These calculated values have been blurred a little, so none is exact.

This section concerns the Hf-N pair (HfY–NO) in bixbyite Y2O3, whose pair binding energy for E_F at the CBM (positive = bound) in approximate HSE06 is 0.1 eV.
At the approximate r2SCAN+rVV10 with HSE06 band edges level, the conduction-band edge of Mg2Si above that of AgGaS2 for Fm-3m Mg2Si(111) on I-42d AgGaS2(110) is about -0.65 eV.
[approximate HSE06] The pair binding energy for neutral defects (positive = bound) for the Sb-Se pair (SbSi–SeSi) in c-Si is 0.7 eV.
Approximate r2SCAN | Mn migration by the interstitial mechanism in HfZrO4 (Pc, ordered ferroelectric, charge 0, unpaired electrons: 1) (remark: If the spin changes on the way, to 3 unpaired electrons, the barrier in r2SCAN could be as low as 1.76 eV; If the spin changes on the way, to 3 unpaired electrons, the barrier in HSE06 could be as low as 1.50 eV) | 3D migration energy E_m (upper bound) | 3.41 eV
Modelling substitutional Pb on Ge or Si sites at the Ge/Si0.25Ge0.75(001) interface (1.59×10¹⁴ cm⁻²) (remark: the alloy is an ordered stand-in) with approximate HSE06, one finds that the energy of segregation from the germanium interior to the interface is about 0.1 eV.
For the vacancy-H pair (V_Ge–H_i) in rutile GeO2 (P42/mnm, #136) (remark: the host may rearrange around v_Ge–H_i(0); v_Ge–H_i can rearrange into a lower defect; v_Ge(0) can rearrange into a lower defect; the host may rearrange around v_Ge(0); v_Ge can rearrange into a lower defect), we find the approximate HSE06 pair binding energy for neutral defects (positive = bound) to be 4.5 eV.
Q: What is the approximate PBE0 transition level ε(0/1+) measured from the VBM for the S-Ta pair (SO–TaHf) in monoclinic HfO2 (P21/c, #14) (remark: a level of S_O–Ta_Hf may be missing)? A: 4.58 eV.
For reference, the approximate HSE06 + SOC conduction-band edge of MgS0.875Se0.125 above that of Ge for Ge/MgS0.875Se0.125 on Ge(110) (remark: this method failed a lab check: barrier for electrons) is 0.63 eV.
Here the transition level ε(0/2+) measured down from the CBM for the Ge-Zr pair (GeGa–ZrGa) in monoclinic Ga2O3 (remark: at or just beyond a band edge in HSE06) is given by approximate HSE06 as about -0.39 eV.
For the 3D migration barrier of interstitial Ge (Ge_i) diffusion in zinc-blende CdTe (F-43m, #216, doubly positive), approximate HSE06 yields 0.80 eV.
For a system consisting of a Ba2TiSi2O8(100)/AlAsO4(0001) stack, the approximate r2SCAN+rVV10 with HSE06 band edges conduction-band edge of Ba2TiSi2O8 above that of AlAsO4 is about -0.11 eV.
